Machine-learning estimates, not calculations

At the ML-predicted HSE06 level, Si on Hf's site next to interstitial Fe in polar orthorhombic HfO2 in Pca21 shows a binding energy for all-neutral constituents of 1.05 eV.

At the ML-estimated HSE06 level, the Au_Si-Pt_Si pair in silicon shows a binding energy of the complex formed via Au_Si(0) + Pt_Si(0) → Au_Si–Pt_Si(0) of 1.48 eV.

According to surrogate HSE06, interstitial F and Si substituting for C on neighbouring sites in C in Fd-3m has a binding energy (positive if they attract) (Si_C(0) + F_i(-1) → Si_C–F_i(-1)) of -0.22 eV.

At the estimated HSE06 level, a nearest-neighbor pair of a sodium interstitial and indium in place of one copper atom in cuprite Cu2O shows a charge-conserving binding energy for In_Cu(0) + Na_i(+1) → In_Cu–Na_i(+1) of 0.04 eV.

At the surrogate HSE06 level, an As_Ge substitution paired with Ta on the Ge site in alpha-Ge shows a binding energy (positive if they attract) (Fermi level at mid-gap) of -0.22 eV.

At the surrogate HSE06 level, W in place of one Mo atom beside an Al_Mo substitution in bulk 2H-MoS2 shows a binding energy (positive if they attract) (Al_Mo(-3) + W_Mo(0) → Al_Mo–W_Mo(-3)) of -0.17 eV.

At the ML-estimated HSE06 level, a Mn_Ti substitution next to a lithium atom at an interstitial site in rutile TiO2 shows a binding energy evaluated at mid-gap of 0.07 eV.

At the estimated HSE06 level, the first-neighbour pair formed by substitutional Br on the O site and a single Ag atom replacing Ga in β-Ga2O3 shows an energy gain upon Ag_Ga(-2) + Br_O(+1) → Ag_Ga–Br_O(-1) of 1.39 eV.

According to estimated HSE06, the nearest-neighbour configuration of the As_N substitutional defect and S at a site normally held by N in wurtzite AlN has a binding energy (positive if they attract) (Fermi level at mid-gap) of -0.03 eV.

According to estimated HSE06, Cd at a Zn site paired with Si on the Ga site in crystalline InGaZnO4, with Ga and Zn ordered in rows has a binding energy when E_F lies at mid-gap of 0.14 eV.

At the ML-estimated HSE06 hybrid DFT level, the complex formed by nitrogen-site arsenic and a vanadium interstitial in GaN (gallium mononitride) shows a binding energy of the complex (positive if bound) for (As_N–vanadium_i)^{0} formed from As_N^{0} + vanadium_i^{0} of 0.45 eV.

According to ML-estimated HSE06, the Ca_Zr-C_i complex in baddeleyite (ZrO2) has a binding energy for E_F pinned at the conduction band's bottom of -0.54 eV.

According to ML-predicted HSE06, the nearest-neighbour pair of P on the O sublattice and Sn at a site normally held by In in bixbyite In2O3 has a binding energy associated with P_O(+3) + Sn_In(+1) → P_O–Sn_In(+4) of -0.91 eV.

At the ML-HSE06 level, a single Sn atom replacing In next to Ga occupying one P site in zinc-blende InP shows a charge-conserving binding energy for Ga_P(0) + Sn_In(+1) → Ga_P–Sn_In(+1) of 0.43 eV.

At the ML-estimated HSE06 level, a defect pair of Ni at an interstitial site and vanadium at an interstitial site in tungstenite (WS2) in P6_3/mmc, no. 194 shows a binding energy Eb for Fermi energy at mid-gap (positive if bound) of 0.27 eV.

According to surrogate HSE06, the nearest-neighbour pair of an interstitial Mn atom and interstitial Cu in CaF2 in Fm-3m has a binding energy (positive if they attract) (Cu_i(-1) + Mn_i(-1) → Cu_i–Mn_i(-2)) of 0.15 eV.